Q: What does ML-DFT (r2SCAN) give for tetragonal LaNiOGaP in P4/nmm?
A: The ε_2 at 3 eV excluding the intraband (Drude) term is 8.7.

Task: estimate the ML-DFT (r2SCAN) result for Zn3Si2Ge4Pd6 in P-4m2.
Answer: ε_2 at 3 eV excluding the intraband (Drude) term 11.4

Q: What does ML-DFT (r2SCAN) give for orthorhombic SnTiPt2 in Cmcm?
A: The ε_2 at 3 eV excluding the intraband (Drude) term is 17.9.

Task: estimate the ML-DFT (r2SCAN) result for monoclinic Sn2Zn4Sc3 in C2/m.
Answer: ε_2 at 3 eV excluding the intraband (Drude) term 14.8

Q: What does ML-DFT (r2SCAN) give for NdCu2Ga2 in I4/mmm?
A: The ε_2 at 3 eV excluding the intraband (Drude) term is 9.6.

Q: What does ML-DFT (r2SCAN) give for orthorhombic InCu4 in Imma?
A: The ε_2 at 3 eV excluding the intraband (Drude) term is 9.6.

Task: estimate the ML-DFT (r2SCAN) result for orthorhombic Pt2ZrTi in Amm2.
Answer: ε_2 at 3 eV excluding the intraband (Drude) term 14.6

Q: What does ML-DFT (r2SCAN) give for trigonal Nb3Sc8Si4P3CS4 in P3?
A: The ε_2 at 3 eV excluding the intraband (Drude) term is 12.2.